Surrogate-model predictions

When a S_O substitution paired with Te replacing an O atom in wurtzite BeO [P63mc] is calculated with ML-HSE06, the binding energy (positive if they attract) (S_O(0) + Te_O(+1) → S_O–Te_O(+1)) is 0.87 eV. When the Cu_Ga-Hf_Ga pair in zinc-blende GaAs is calculated with ML-predicted HSE06, the complex binding energy, Cu_Ga(-1) + Hf_Ga(+1) → Cu_Ga–Hf_Ga(0) is 0.38 eV. We ran estimated HSE06 on a nearest-neighbor pair of an O_i interstitial and a Fe_Zr substitution in zircon-type ZrSiO4 (remark: shallow levels aren't counted) and found that its charge transition level (-1/-3) below the conduction band minimum is 2.8 eV. We ran surrogate HSE06 on the As_Zr-Mg_Zr complex in Hf0.5Zr0.5O2 in hafnia's polar orthorhombic form, with Hf and Zr in alternate (001) planes (remark: shallow levels aren't counted) and found that its transition level for +1/-1 relative to the VBM is 1.15 eV. We ran ML-predicted r2SCAN on interstitially diffusing Ru in the +2 charge state in cubic BN and found that its activation energy for migration is 3.1 eV. When Ga on C's site next to Ge on C's site in diamond is calculated with ML-predicted HSE06, the charge-neutral pair binding energy is -0.82 eV. When I in interstitial configuration in charge state +3 in TiO2 [I41/amd] (anatase) is calculated with ML-estimated r2SCAN, the migration barrier is 1.46 eV. When a vacant Si site beside a Na_Si substitution in beta-Si3N4 is calculated with surrogate HSE06, the reaction energy gain for Na_Si(-3) + v_Si(-4) → Na_Si–v_Si(-7) is -2.83 eV. When the 1NN complex of La occupying one Al site with As occupying one N site in w-AlN is calculated with ML-predicted HSE06 (remark: shallow levels aren't counted), the transition level above valence band (+2/+1) is 1.22 eV. When the Ta_Zn-Li_i complex in zinc-blende ZnS is calculated with ML-predicted HSE06 (remark: shallow levels aren't counted), the position of the +1/0 level above the VBM is 2.44 eV. When the nearest-neighbour pair of N at a site normally held by O and a single Na atom replacing Ge in alpha-quartz GeO2 [P3121] is calculated with ML-predicted HSE06 (remark: shallow levels aren't counted), the thermodynamic charge transition level (+3/+2) from the valence band is 1.01 eV. We ran surrogate HSE06 on the Zr_Ga-Cu_i pair in zinc-blende GaSb and found that its binding energy (positive if they attract) (Zr_Ga(+1) + Cu_i(+1) + 2 e⁻ → Zr_Ga–Cu_i(0)) is 0.09 eV. When a nearest-neighbor pair of a V_Ca vacancy and a S atom occupying a F site in fluorite CaF2 is calculated with surrogate HSE06 (remark: shallow levels aren't counted), the E(-2/-3) − E_VBM is 5.85 eV. We ran estimated HSE06 on a nearest-neighbor pair of a Si atom at an interstitial site and a Cr interstitial in diamond cubic Si and found that its neutral-state association energy is 2.28 eV. When migration of interstitial Ca in BAs [F-43m] (zinc-blende, charge +2) is calculated with ML-estimated HSE06, the long-range migration barrier is 1.91 eV. We ran ML-estimated HSE06 on N substituting for O paired with the Ga_Cu substitutional defect at nearest-neighbour distance in cuprite Cu2O (remark: shallow levels aren't counted) and found that its +1/0 level below the conduction band minimum is 0.62 eV. When an oxygen interstitial beside beryllium replacing a carbon atom in 4H-SiC is calculated with ML-predicted HSE06 (remark: shallow levels aren't counted), the transition level above valence band (-1/-2) is 2.41 eV. When S on P's site next to interstitial F in cubic GaP is calculated with ML-estimated HSE06, the binding energy (positive if they attract) (between neutral defects) is 2.58 eV. We ran estimated HSE06 on the Al_Hf-Li_Hf pair in HfO2 [Pca21] (remark: shallow levels aren't counted) and found that its transition level above valence band (-1/-2) is 1.44 eV. We ran estimated HSE06 on an empty Zr lattice site in the first coordination shell of one Ga atom in place of a host O atom in monoclinic ZrO2 [P21/c] and found that its binding energy (positive if they attract) (Fermi level at the host's own trapped hole's level) is 2.9 eV. We ran ML-estimated HSE06 on a complex of substitutional sulfur on the oxygen sublattice and interstitial nickel in sinoite (Si2N2O) and found that its binding energy (positive if they attract) (S_O(+1) + Ni_i(+1) → S_O–Ni_i(+2)) is 0.17 eV. When a complex of a single Ta atom replacing In and Si substituting for In at nearest-neighbour separation in bixbyite In2O3 [Ia-3] is calculated with ML-predicted HSE06, the binding energy (positive if they attract) (Si_In(+1) + Ta_In(+2) → Si_In–Ta_In(+3)) is -0.09 eV. We ran ML-predicted r2SCAN on vacancy-assisted Lu on Pt sites (with V_Pt) in Pt [Fm-3m] (fcc) and found that its diffusion barrier is 1.74 eV. We ran estimated HSE06 on a complex of the Se-on-O substitution and an interstitial H atom at nearest-neighbour separation in tetragonal SrTiO3 and found that its binding energy of the pair in charge state +7 is 0.03 eV.